Estimates, from a fitted model

Columns: ML-estimated elastic constant C44 [gigapascals]; ML-estimated bulk modulus [GPa]
CsBrCl6 is 3.8, 7.9